Values estimated by a neural network for possibly hypothetical materials.

1. Li2S (space group Fm-3m), Te on S's site, in the growth that favours it most: ML-r²SCAN+rVV10 with HSE06 band edges (remark: further charges may be stable) formation energy (charge 0, Fermi level at VBM) 0.46 eV
2. Ba2OTe (space group P4/nmm), B on O's site, in the growth that favours it most: ML-r²SCAN+rVV10 with HSE06 band edges (remark: further charges may be stable) formation energy (charge 0, Fermi level at VBM) 2.88 eV
3. VRuAs (space group F-43m), S on As's site, in the growth that favours it most: ML-r²SCAN with HSE06 band edges (remark: further charges may be stable) formation energy (charge 0, Fermi level at VBM) 2.17 eV
4. CdS<sub>2</sub>Zn (space group P3m1, no. 156), N substituting for S, in the growth that favours it most: ML-r²SCAN+rVV10 with HSE06 band edges (remark: further charges may be stable) formation energy (charge 0, Fermi level at VBM) 3.14 eV
5. BGa<sub>7</sub>Sb<sub>8</sub> (space group F-43m, no. 216), vacant Ga site, in the growth that favours it most: ML-r²SCAN+rVV10 with HSE06 band edges (remark: further charges may be stable) formation energy (charge 0, Fermi level at VBM) 2.10 eV
6. Ba4SrO5 (space group I4/m), Cl on O's site, in the growth that favours it most: ML-r²SCAN with HSE06 band edges (remark: further charges may be stable) formation energy (charge 0, Fermi level at VBM) 1.37 eV
7. diopside-type CaGe<sub>2</sub>MgO<sub>6</sub>, F substituting for O, in the growth that favours it most: ML-r²SCAN with HSE06 band edges (remark: further charges may be stable) formation energy (charge 0, Fermi level at VBM) 1.98 eV
8. GeSSe (space group P2<sub>1</sub>/c, no. 14), C substituting for S, in the growth that favours it most: ML-r²SCAN+rVV10 with HSE06 band edges (remark: further charges may be stable) formation energy (charge 0, Fermi level at VBM) 3.60 eV
9. Cu2BeSiSe4 (space group I-42m), Ga on Be's site, in the growth that favours it most: ML-r²SCAN with HSE06 band edges (remark: further charges may be stable) formation energy (charge 0, Fermi level at VBM) 1.42 eV
10. Al<sub>11</sub>GaMg<sub>18</sub>P<sub>24</sub> (space group F-43m, no. 216), Tb substituting for Al, in the growth that favours it most: ML-r²SCAN+rVV10 with HSE06 band edges (remark: further charges may be stable) formation energy (charge 0, Fermi level at VBM) 1.59 eV
11. Hf<sub>2</sub>N<sub>2</sub>S (space group Immm, no. 71), F substituting for S, in the growth that favours it most: ML-r²SCAN with HSE06 band edges (remark: further charges may be stable) formation energy (charge 0, Fermi level at VBM) 1.93 eV
12. O<sub>5</sub>TaV (space group P2<sub>1</sub>/c, no. 14), W substituting for Ta, in the growth that favours it most: ML-r²SCAN with HSE06 band edges (remark: further charges may be stable) formation energy (charge 0, Fermi level at VBM) 0.73 eV